1. LiVSeS [P63mc], As on S's site: ML-r2SCAN+rVV10 with HSE06 band edges (remark: further charges may be stable) transition level above valence band (0/-1) 0.35 eV
2. Mg<sub>2</sub>BrI<sub>3</sub> [R-3m, No. 166], I self-interstitial (I<sub>i</sub>): ML-r2SCAN+rVV10 with HSE06 band edges (remark: further charges may be stable) transition level above valence band (0/-1) 2.18 eV
3. Li<sub>5</sub>Pr<sub>4</sub>Si<sub>4</sub>O<sub>16</sub>F [I-4, No. 82], F vacancy defect (VF): ML-r2SCAN with HSE06 band edges (remark: further charges may be stable; 4f levels left out) transition level above valence band (0/-1) 5.91 eV
4. TlInF<sub>6</sub> [P1, No. 1], F vacancy defect (VF): ML-hybrid DFT (HSE06) (remark: further charges may be stable) transition level above valence band (0/-1) 3.78 eV
5. Ca2TiO4 [Pnma], V on Ti's site: ML-r2SCAN with HSE06 band edges (remark: further charges may be stable) transition level above valence band (0/-1) 4.95 eV
6. LaZnPO [P4/nmm, No. 129], substitutional Li impurity at the Zn site (LiZn): ML-r2SCAN with HSE06 band edges (remark: further charges may be stable) transition level above valence band (0/-1) 0.00 eV
7. Dy<sub>2</sub>HfO<sub>5</sub> [P-1, No. 2], substitutional Cl impurity at the O site (ClO): ML-r2SCAN with HSE06 band edges (remark: further charges may be stable; 4f levels left out) transition level above valence band (0/-1) 5.20 eV
8. Ca<sub>4</sub>Ge<sub>2</sub>O<sub>7</sub>F<sub>2</sub> [P2<sub>1</sub>/c, No. 14], O-on-F antisite defect (OF): ML-hybrid DFT (HSE06) (remark: further charges may be stable) transition level above valence band (0/-1) 1.78 eV
9. NiC<sub>2</sub>N<sub>4</sub>H<sub>2</sub> [Pnnm, No. 58], C-on-N antisite defect (CN): ML-r2SCAN with HSE06 band edges (remark: further charges may be stable) transition level above valence band (0/-1) 1.91 eV
10. HfO2 [P21/c], Nd on Hf's site: ML-DD-RSH-CAM (remark: further charges may be stable; 4f levels left out) transition level above valence band (0/-1) 1.50 eV
11. Ba2Zn7S10 [P21/m], Li on Zn's site: ML-hybrid DFT (HSE06) (remark: further charges may be stable) transition level above valence band (0/-1) 0.27 eV
12. Ba3Ca2Si2N6 [C2/c], Mg on Ca's site: ML-r2SCAN with HSE06 band edges (remark: further charges may be stable) transition level above valence band (0/-1) 2.75 eV
13. BaCaTe<sub>4</sub> [P4/nbm, No. 125], substitutional In impurity at the Te site (InTe): ML-r2SCAN+rVV10 with HSE06 band edges (remark: further charges may be stable) transition level above valence band (0/-1) 0.25 eV
14. HoPS [Pnma], In on Ho's site: ML-r2SCAN+rVV10 with HSE06 band edges (remark: further charges may be stable; 4f levels left out) transition level above valence band (0/-1) 0.80 eV
15. MgHgTeSe [R3m, No. 160], substitutional N impurity at the Se site (NSe): ML-DD-RSH-CAM (remark: further charges may be stable) transition level above valence band (0/-1) 0.04 eV
16. Mg<sub>4</sub>Te<sub>3</sub>S [Pmn2<sub>1</sub>, No. 31], substitutional As impurity at the S site (AsS): ML-r2SCAN+rVV10 with HSE06 band edges (remark: further charges may be stable) transition level above valence band (0/-1) 1.12 eV